At the ML-r2SCAN level, Th₃Ca₁₁S₁₈ (P-3) shows a bulk modulus B0 of 56 GPa.
According to ML-r2SCAN, Pt₃Pd₄Hf (Immm) has a bulk modulus B0 of 213 GPa.